Machine-learning estimates for real and hypothetical materials

MgScLa4 [P4/mmm, tetragonal]; ML-DFT-r2SCAN; rms Fermi velocity 3.59 ×10⁵ m/s